crystal  theory  remark  work of separation [J/m²]
PbI2(0001) (P63mc) [4H polytype] covered by Sb2Te(0001) (P-3m1)  ML-r2SCAN+rVV10  this method failed a lab check  0.2
Fm-3m HoAs(100) on Fddd Ag2SeO4(001)  ML-r2SCAN+rVV10  this method failed a lab check  1.5
Cu(100) (Fm-3m) covered by Ba2ZnAs2(110) (Ibam), lattice match 4  ML-r2SCAN+rVV10  this method failed a lab check  1.2
SrTiO3(100) (Pm-3m) covered by CaWO4(001) (I41/a)  ML-r2SCAN+rVV10  this method failed a lab check  1.2
La2Zr2O7(110) (Fd-3m) covered by CuBSe2(101) (I-42d)  ML-r2SCAN+rVV10  this method failed a lab check  0.8
P6/mmm YSi2(10-11) on P4/mbm Hf3Si2(100)  ML-r2SCAN+rVV10  this method failed a lab check  2.8
K2PtCl6(100) (Fm-3m) covered by AlN(11-20) (P63mc)  ML-r2SCAN+rVV10  this method failed a lab check  0.3
Ar(100) (Fm-3m) covered by InSe(0001) (R3m)  ML-r2SCAN+rVV10  this method failed a lab check  0.1
Bi2GeO5(100) (Cmc21) covered by Ba2MgWO6(111) (Fm-3m)  ML-r2SCAN+rVV10  this method failed a lab check  1.2
NiB(010) (Cmcm) covered by LaOCl(001) (P4/nmm)  ML-r2SCAN+rVV10  this method failed a lab check  0.5
La2O3(0001) (P-3m1) covered by Ag3Sn(100) (Pmmn)  ML-r2SCAN+rVV10  this method failed a lab check  0.7
CuAu(110) (P4/mmm) covered by ThP(100) (Fm-3m)  ML-r2SCAN+rVV10  this method failed a lab check  2.1
AlN(0001)A (P63mc) covered by MoP(10-11) (P-6m2)  ML-r2SCAN+rVV10  this method failed a lab check  3.4
Fm-3m AgBr(100) on R-3m NaHoS2(10-14)  ML-r2SCAN+rVV10  this method failed a lab check  0.9
FeNi3(111) (Pm-3m) covered by LiCl(100) (Fm-3m)  ML-r2SCAN+rVV10  this method failed a lab check  0.7
RbPrSe2(10-14) (R-3m) covered by CdSe(11-20) (P63mc)  ML-r2SCAN+rVV10  this method failed a lab check  0.5